Estimated by a model fitted to DFT

{"compound": "wurtzite GaN", "space_group": "P63mc", "system": "Si on Ga's site next to interstitial Be", "method": "surrogate hybrid DFT (HSE06)", "binding energy (positive if they attract) (Si_Ga(+1) + Be_i(+2) + 2 e⁻ → Si_Ga–Be_i(+1)) [eV]": -0.2}
{"compound": "monoclinic HfO2", "system": "(F_i + Ni_i) complex", "method": "estimated hybrid DFT (HSE06)", "binding energy (positive if they attract) (F_i(-1) + Ni_i(+2) → F_i–Ni_i(+1)) [eV]": 0.86}
{"compound": "rutile SnO2", "space_group": "P42/mnm", "system": "Ba on Sn's site next to C on Sn's site", "method": "estimated hybrid DFT (HSE06)", "binding energy (positive if they attract) (Ba_Sn(0) + C_Sn(0) → Ba_Sn–C_Sn(0)) [eV]": 2}
{"compound": "4H-SiC", "space_group": "P63mc", "system": "Se on C's site next to interstitial N", "method": "ML-predicted hybrid DFT (HSE06)", "binding energy (positive if they attract) (between neutral defects) [eV]": 1.22}
{"compound": "monoclinic ZrO2", "space_group": "P2_1/c", "system": "(Mn_Zr + Sc_Zr) complex", "method": "ML-predicted hybrid DFT (HSE06)", "binding energy (positive if they attract) (Mn_Zr(+1) + Sc_Zr(-1) → Mn_Zr–Sc_Zr(0)) [eV]": 0.34}
{"compound": "Ge", "system": "(Be_Ge + H_i) complex", "method": "ML-hybrid DFT (HSE06)", "binding energy (positive if they attract) (Fermi level at mid-gap) [eV]": 1.12}
{"compound": "InGaZnO4", "space_group": "P2/m", "system": "W on In's site next to interstitial Be, an ordered alloy", "method": "ML-predicted hybrid DFT (HSE06)", "binding energy (positive if they attract) (W_In(+1) + Be_i(+2) + e⁻ → W_In–Be_i(+2)) [eV]": -0.32}
{"compound": "α-quartz SiO2", "system": "(Y_Si + Na_i) complex", "method": "surrogate hybrid DFT (HSE06)", "binding energy (positive if they attract) (Y_Si(+1) + Na_i(+1) → Y_Si–Na_i(+2)) [eV]": 0.02}
{"compound": "AlN", "system": "(C_N + Fe_i) complex", "method": "ML-estimated hybrid DFT (HSE06)", "binding energy (positive if they attract) (between neutral defects) [eV]": 2.98}
{"compound": "β-Ga2O3", "space_group": "C2/m", "system": "(Si_O + Ti_Ga) complex", "method": "ML-predicted hybrid DFT (HSE06)", "binding energy (positive if they attract) (between neutral defects) [eV]": 0.51}
{"compound": "argutite (GeO2)", "system": "(Mg_Ge + P_Ge) complex", "method": "ML-hybrid DFT (HSE06)", "binding energy (positive if they attract) (Mg_Ge(-2) + P_Ge(+1) → Mg_Ge–P_Ge(-1)) [eV]": 1.21}
{"compound": "CdTe", "system": "(O_Te + Na_i) complex", "method": "ML-hybrid DFT (HSE06)", "binding energy (positive if they attract) (Fermi level at mid-gap) [eV]": 0.14}
{"compound": "beta-Si3N4", "space_group": "P63/m", "system": "Be on Si's site next to La on Si's site", "method": "ML-estimated hybrid DFT (HSE06)", "binding energy (positive if they attract) (Be_Si(-1) + La_Si(0) → Be_Si–La_Si(-1)) [eV]": 1.56}
{"compound": "orthorhombic Si2N2O", "space_group": "Cmc2_1", "system": "(As_O + Mo_Si) complex", "method": "ML-predicted hybrid DFT (HSE06)", "binding energy (positive if they attract) (between neutral defects) [eV]": 1.7}
{"compound": "rutile TiO2", "space_group": "P4_2/mnm", "system": "(As_Ti + P_Ti) complex", "method": "ML-predicted hybrid DFT (HSE06)", "binding energy (positive if they attract) (As_Ti(+1) + P_Ti(+1) → As_Ti–P_Ti(+2)) [eV]": 0.23}
{"compound": "monoclinic ZrHfO4", "space_group": "Pc", "system": "(Al_Hf + Sr_Zr) complex, ordered alloy", "method": "estimated hybrid DFT (HSE06)", "binding energy (positive if they attract) (Al_Hf(0) + Sr_Zr(0) → Al_Hf–Sr_Zr(0)) [eV]": 1.39}
{"compound": "hexagonal BN", "system": "(Sb_B + N_i) complex", "method": "surrogate hybrid DFT (HSE06)", "binding energy (positive if they attract) (Fermi level at the valence band's top) [eV]": -0.18}
{"compound": "Si", "system": "(C_i + Na_i) complex", "method": "ML-hybrid DFT (HSE06)", "binding energy (positive if they attract) (between neutral defects) [eV]": 1.2}
{"compound": "ZnO", "system": "(Ag_Zn + F_i) complex", "method": "ML-predicted hybrid DFT (HSE06)", "binding energy (positive if they attract) (Ag_Zn(0) + F_i(+1) → Ag_Zn–F_i(+1)) [eV]": 0.51}
{"compound": "cubic Y2O3", "system": "(Te_O + Be_i) complex", "method": "surrogate hybrid DFT (HSE06)", "binding energy (positive if they attract) (Te_O(0) + Be_i(+2) → Te_O–Be_i(+2)) [eV]": 0.42}
{"compound": "cubic diamond (C)", "system": "(Mg_C + Cu_i) complex", "method": "surrogate hybrid DFT (HSE06)", "binding energy (positive if they attract) (Fermi level at the conduction band's bottom) [eV]": 1.42}
{"compound": "theta-Al2O3", "space_group": "C2/m", "system": "(Br_O + Mg_Al) complex", "method": "surrogate hybrid DFT (HSE06)", "binding energy (positive if they attract) (Br_O(+2) + Mg_Al(0) → Br_O–Mg_Al(+2)) [eV]": 1.46}